Predictions of a model fitted to DFT for possibly hypothetical materials.

compound & space group & system & functional & ionization potential (IP) [eV] \\
\hline
V$_2$ScK$_3$O$_8$ & P$\bar{3}$m1 & (0001) face & ML-DFT (r2SCAN) & 6.35 \\